Surrogate-model predictions

formula & theory & remark & work of separation [J/m²] \\
\hline
Na (110)/β-NaFeO2-structured MgSiN2 (100) interface & estimated r2SCAN+rVV10 & this method failed its lab check & 1.1 \\
RbLuO2 (0001)/WSe2 (0001) & estimated r2SCAN+rVV10 & - & 0.3 \\
Au (100)/Sn (100) & estimated r2SCAN+rVV10 & - & 1.9 \\
Pm-3m PaIr3(110) on Fmmm Cs2P3(001) & estimated r2SCAN+rVV10 & this method failed a lab check: work of separation & 0.6 \\
LaSeF (10-10)/Li2PdO2 (011) & estimated r2SCAN+rVV10 & - & 0.4 \\
Sb(0001) on TiO2(001) (brookite structure) & estimated r2SCAN+rVV10 & this method failed a lab check: a work of adhesion's change between two substrates & 0.3 \\
CoGa (110)/As2Te3 (001) & estimated r2SCAN+rVV10 & this method failed a lab check: work of separation & 1.4 \\
Ni3S2 (10-11)/LiZn (100) & estimated r2SCAN+rVV10 & - & 1.8 \\
ZrRu (110)/InGaAs2 (112) [zincblende (110)] & estimated r2SCAN+rVV10 & this method failed a lab check: work of separation & 2.6 \\
Pm-3m NiAl(110) on I4/mmm NbPd3(001) & estimated r2SCAN+rVV10 & - & 4 \\
Ibam V6Si5(010) on I4/mmm In(101) & estimated r2SCAN+rVV10 & - & 2 \\
ZrGe2 (021)/ZrW2 (110) & estimated r2SCAN+rVV10 & - & 3.9 \\